Surrogate-model predictions for real and hypothetical materials (not simulated directly).

- TlLaSeS [R3m]: ML-r2SCAN+rVV10 shifted to the HSE06 gap refractive index at a wavelength of 589 nm 2.8
- Ca3SeS2 [Fdd2, No. 43]: ML-r2SCAN+rVV10 shifted to the HSE06 gap refractive index at a wavelength of 589 nm 2.2